Approximate values from a learned model for materials that may not exist (not calculations):

crystal; space group; case; theory; ionization energy [eV]
Y5Nb2O12; C2/m; (001) surface, from the bulk band edges; ML-HSE06 hybrid DFT; 4.1
In₂HfTeO₈(201); No. 65; from the bulk band edges; ML-HSE06 hybrid DFT; 8.2
Ca₄Sb₂O(103); No. 139; from the bulk band edges; ML-r2SCAN+rVV10; 2.5
Ba8Ta14WTcO48; P312; (10-12) surface, from the bulk band edges; ML-r2SCAN meta-GGA; 5.6
GeRuTe(100); No. 31; from the bulk band edges; ML-r2SCAN+rVV10; 5.0
AgC₂N₃(011); No. 62; from the bulk band edges; ML-r2SCAN+rVV10; 6.3
Bi2CaO4; I4cm; (100) surface, from the bulk band edges; ML-r2SCAN meta-GGA; 4.8
Ge₆SiO₈(112̄0); No. 186; from the bulk band edges; ML-r2SCAN meta-GGA; 5.7
BaRh₂O₄(001); No. 59; from the bulk band edges; ML-HSE06 hybrid DFT; 4.1
Cs3Bi2Br9; P-3m1; (01-11) surface, from the bulk band edges; ML-r2SCAN+rVV10; 6.3
Lu6WO12; R-3; (11-20) surface, from the bulk band edges; ML-r2SCAN meta-GGA; 4.4
CoSbAs(101̄); No. 14; from the bulk band edges; ML-r2SCAN+rVV10; 4.9
CsF(210); No. 225; from the bulk band edges; ML-r2SCAN meta-GGA; 5.8
NiZnF₄(101); No. 15; from the bulk band edges; ML-r2SCAN meta-GGA; 8.1
Cd₂RhF₈(110); No. 12; from the bulk band edges; ML-r2SCAN meta-GGA; 7.8
Cd₃O₂F₂(101̄); No. 14; from the bulk band edges; ML-HSE06 hybrid DFT; 6.7
RaZn₃O₄(011̄2); No. 152; from the bulk band edges; ML-r2SCAN meta-GGA; 5.1
NiRe₂O₈(010); No. 12; from the bulk band edges; ML-r2SCAN meta-GGA; 8.7
RhSbO₄(121); No. 74; from the bulk band edges; ML-r2SCAN meta-GGA; 6.5
RaMgB2O5; P21/c; (10-1) surface, from the bulk band edges; ML-HSE06 hybrid DFT; 6.9
CsAgI₂(010); No. 63; from the bulk band edges; ML-r2SCAN+rVV10; 4.8
KZnGaF6; Imma; (011) surface, from the bulk band edges; ML-HSE06 hybrid DFT; 8.7
MgHgBe2S4; C2/m; (001) surface, from the bulk band edges; ML-r2SCAN meta-GGA; 5.9
Al₂GeS(110); No. 115; from the bulk band edges; ML-HSE06 hybrid DFT; 5.3
KLuO₂(112̄0); No. 166; from the bulk band edges; ML-HSE06 hybrid DFT; 4.6
Ag₂BaSiS₄(103); No. 121; from the bulk band edges; ML-r2SCAN meta-GGA; 4.7
CuAlSiAs₂S(101̄); No. 1; from the bulk band edges; ML-r2SCAN+rVV10; 5.1
Mn₂Al₂O₇(201); No. 12; from the bulk band edges; ML-HSE06 hybrid DFT; 8.6
Na₂Si₂O₅(110); No. 14; from the bulk band edges; ML-r2SCAN meta-GGA; 7.2
LiBSi2O6; C2/c; (11-1) surface, from the bulk band edges; ML-HSE06 hybrid DFT; 9.3
Ba(OH)₂·3H₂O(001); No. 62; from the bulk band edges; ML-r2SCAN meta-GGA; 5.8
Sn₂PdS₄(111); No. 205; from the bulk band edges; ML-HSE06 hybrid DFT; 5.8